Surrogate-model predictions for real and hypothetical materials.

1. Sr3Al2B4O11F2 (P21): ML-r²SCAN electron-polaron mass m_pol 1.0 m₀
2. Pt2HgZnO6 (Cmmm): ML-r²SCAN electron-polaron mass m_pol 1.2 m₀
3. SnTlKF6 (P-31c): ML-r²SCAN electron-polaron mass m_pol 2.5 m₀
4. MoZn2MgO6 (R3): ML-r²SCAN electron-polaron mass m_pol 5 m₀
5. strontium metaborate (R-3c): ML-r²SCAN electron-polaron mass m_pol 1.1 m₀
6. Sn5Ag6Cu4Ba5Se20 (P21): ML-r²SCAN electron-polaron mass m_pol 0.21 m₀
7. Al2Fe2SrO7 (I4/mmm): ML-r²SCAN electron-polaron mass m_pol 9 m₀
8. Nb5MgK2CsO15 (C222): ML-r²SCAN electron-polaron mass m_pol 1.8 m₀
9. Al2ZnTeSe3 (P1): ML-r²SCAN+rVV10 and r²SCAN electron-polaron mass m_pol 0.25 m₀
10. Ba3Zn2P5S15 (P63/mmc): ML-r²SCAN electron-polaron mass m_pol 2.7 m₀
11. RbS2 (C2/c): ML-r²SCAN+rVV10 and r²SCAN electron-polaron mass m_pol 1.5 m₀
12. Zn3CdTe4 (P-43m): ML-r²SCAN+rVV10 and r²SCAN electron-polaron mass m_pol 0.11 m₀